Task: estimate the ML-DFT (r2SCAN) result for hexagonal CaAl₂Si₂ (P6₃/mmc).
Answer: Poisson ratio 0.247

Q: What does ML-DFT (r2SCAN) give for the (100) surface plane of orthorhombic BaGe₂O₅ (Pnma)?
A: The filled surface states above valence top is 0.169 eV.

Q: What does ML-DFT (r2SCAN) give for orthorhombic Er(SeO₃)Cl (Pnma)?
A: The mean phonon frequency is 309 cm-1.

Q: What does ML-DFT (r2SCAN) give for orthorhombic LiCaVO₄ (Cmcm)?
A: The electron polaron binding is 326 meV.